# Machine-learning estimates (not simulated directly)

| formula | space group | system | functional | remark | result |
|---|---|---|---|---|---|
| Ta2O5 (111) with a RuAl (110) overlayer | - | - | ML-r2SCAN+rVV10 with HSE06 band edges | - | electron barrier 1.11 eV |
| sodium tetrachlorogallate | P2_12_12_1, orthorhombic | temperature: 300 K | ML-r2SCAN | - | isotopically pure lattice thermal conductivity 0.43 W/(m K) |
| amorphous Si65Ca23Mg12 oxynitride with 17% N | - | - | ML-r2SCAN with HSE06's shift | a learned potential made the glass; this method failed a lab check | estimated Tauc gap 5.72 eV |
| Cl4F2InNa2Pu | R3, rhombohedral | - | ML-r2SCAN+rVV10 | - | formation energy -2.43 eV per atom |